Machine-learning estimates, not calculations

| Formula | Method | Remark | W_sep [J/m2] |
|---|---|---|---|
| TbMg (110)/KCl (110) | ML-predicted r2SCAN+rVV10 | this method failed a lab check: work of separation | 0.43 |
| TiB2 (0001)/InTe (100) | ML-predicted r2SCAN+rVV10 | - | 2.92 |
| NbGe2 (0001)/AcOCl (001) | ML-predicted r2SCAN+rVV10 | this method failed a lab check: work of separation | 0.78 |
| interface between Ta (110) and LaScO3 (010) (orthorhombic perovskite structure) | ML-predicted r2SCAN+rVV10 | this method failed a lab check: a work of adhesion's change between two substrates | 2.02 |
| P6/mmm TaB2(10-11) on Pm-3m HoHg(111) | ML-predicted r2SCAN+rVV10 | - | 2.45 |
| NbRh3 (110)/NbIr3 (110) | ML-predicted r2SCAN+rVV10 | - | 7.15 |
| YB2 (11-20)/TiSi2 (111) [Fddd] | ML-predicted r2SCAN+rVV10 | - | 2.93 |
| Mg2Sn (110)/ScAuSn (100) | ML-predicted r2SCAN+rVV10 | - | 1.46 |
| Ta2C (01-11)/Ag2SO4 (011) | ML-predicted r2SCAN+rVV10 | this method failed a lab check: work of separation | 2.16 |
| Ti(0001) on Ti-ended PbTiO3(100) (tetragonal perovskite structure) | ML-predicted r2SCAN+rVV10 | this method failed a lab check: a work of adhesion's change between two substrates | 3.56 |
| LiBr (110)/GaAs (110) | ML-predicted r2SCAN+rVV10 | - | 0.65 |
| Cs2S3 (110)/RbDyS2 (0001) | ML-predicted r2SCAN+rVV10 | - | 0.47 |